# Learned estimates of DFT results for real and hypothetical materials (not simulated directly)

Cs2Bi2ZnS5 (#62) was studied in ML-r2SCAN+rVV10, where its hole mass equals 1.97 m_e.
Nb4W5Mo (#123) was studied in ML-r2SCAN meta-GGA, where its energy of formation equals -0.05 eV/atom.
Within ML-DD-RSH-CAM with spin-orbit coupling, NaBaSb (Pnma) is found to have a predicted band gap of 1.33 eV.
melt-quenched amorphous As40Se27S33 (at.%) was studied in an ML model of a learned potential, where its density equals 3.57 g/cm³.